Task: estimate the ML-r²SCAN with HSE06 band edges result for the point defect F_O in Bi12GeO20 (space group I23, cubic) (in the growth regime where the defect forms most readily) (remark: further charges may be stable).
Answer: defect formation energy ΔHD,q (q = -1, EF = EV) 4.37 eV

Q: What does ML-r²SCAN+rVV10 with HSE06 band edges give for interstitial H in Rb2Pd3Se4 (space group Fddd) (in the growth that favours it most) (remark: further charges may be stable)?
A: The defect formation energy ΔHD,q (q = -1, EF = EV) is 3.13 eV.

Q: What does ML-r²SCAN with HSE06 band edges give for the point defect As_Si in Zn2GeSiP4 (space group I-4, tetragonal) (in the growth regime where the defect forms most readily) (remark: further charges may be stable)?
A: The defect formation energy ΔHD,q (q = -1, EF = EV) is 3.33 eV.

Task: estimate the ML-r²SCAN with HSE06 band edges result for the point defect Ni_Mg in Mg3Al2Si3O12 garnet (in the growth regime where the defect forms most readily) (remark: further charges may be stable).
Answer: defect formation energy ΔHD,q (q = -1, EF = EV) 6.13 eV

Task: estimate the ML-r²SCAN with HSE06 band edges result for the point defect As_Si in Cu2HgSiSe2S2 (space group Fmm2, orthorhombic) (in the growth regime where the defect forms most readily) (remark: further charges may be stable).
Answer: defect formation energy ΔHD,q (q = -1, EF = EV) 2.71 eV

Q: What does ML-r²SCAN with HSE06 band edges give for the point defect V_S in Tl3Y3HfS8 (space group R-3m, rhombohedral) (in the growth regime where the defect forms most readily) (remark: further charges may be stable)?
A: The defect formation energy ΔHD,q (q = -1, EF = EV) is 4.61 eV.

Q: What does ML-r²SCAN+rVV10 with HSE06 band edges give for the point defect Au_S in CsTmS2 (space group R-3m, rhombohedral) (in the growth regime where the defect forms most readily) (remark: further charges may be stable)?
A: The defect formation energy ΔHD,q (q = -1, EF = EV) is 3.44 eV.

Q: What does ML-r²SCAN+rVV10 with HSE06 band edges give for the point defect V_Te in digallium pentatelluride (space group C2/m, monoclinic) (in the growth regime where the defect forms most readily) (remark: further charges may be stable)?
A: The defect formation energy ΔHD,q (q = -1, EF = EV) is 1.83 eV.